| compound | symmetry | case | functional | remark | (0/-1) thermodynamic transition level above the valence band edge [eV] |
|---|---|---|---|---|---|
| Na15Pt8InH16F64 | C2 | vacant F site | ML-r²SCAN with HSE06 band edges | further charges may be stable | 3.26 |